## 1L SnO on a 1T-TaS<sub>2</sub> electrode
ML-r2SCAN+rVV10 results
rigid work of separation: 0.24 J m⁻²

## 1L BiOI on an IrO<sub>2</sub> (110) electrode
ML-r2SCAN+rVV10 results
rigid work of separation: 0.72 J m⁻²

## 1L WSSe (S side down) on a Ti<sub>2</sub>CCl<sub>2</sub> electrode
ML-r2SCAN+rVV10 results
rigid work of separation: 0.29 J m⁻²

## monolayer GaS on Zr(0001)
ML-r2SCAN+rVV10 results
rigid work of separation: 5.73 J m⁻²

## monolayer WSi2N4 on NiSi2(110)
ML-r2SCAN+rVV10 results
rigid work of separation: 0.34 J m⁻²

## 1L MoS<sub>2</sub> on a NbSe<sub>2</sub> electrode
ML-r2SCAN+rVV10 results
rigid work of separation: 0.30 J m⁻²

## 1L Bi<sub>2</sub>Se<sub>3</sub> on a Mo (110) electrode
ML-r2SCAN+rVV10 results
rigid work of separation: 4.78 J m⁻²

## 1L phosphorene on an As (01-12) electrode
ML-r2SCAN+rVV10 results
rigid work of separation: 0.39 J m⁻²

## 1L HfSe<sub>2</sub> on a Pt (100) electrode
ML-r2SCAN+rVV10 results
rigid work of separation: 1.46 J m⁻²

## monolayer HfS2 on NbSe2
ML-r2SCAN+rVV10 results
rigid work of separation: 0.26 J m⁻²

## 1L BiOCl on a ZrSiSe electrode
ML-r2SCAN+rVV10 results
rigid work of separation: 0.22 J m⁻²

## 1L ZrNCl on an Ag (111) electrode
ML-r2SCAN+rVV10 results
rigid work of separation: 0.42 J m⁻²

## 1L ZrS<sub>3</sub> on a Ru (10-10) electrode
ML-r2SCAN+rVV10 results
rigid work of separation: 4.43 J m⁻²

## monolayer MoSSe (S side down) on HfSiS
ML-r2SCAN+rVV10 results
rigid work of separation: 0.30 J m⁻²

## 1L MoTe<sub>2</sub> on a Bi (0001) electrode
ML-r2SCAN+rVV10 results
rigid work of separation: 0.30 J m⁻²

## 1L PbI<sub>2</sub> on a TiTe<sub>2</sub> electrode
ML-r2SCAN+rVV10 results
rigid work of separation: 0.20 J m⁻²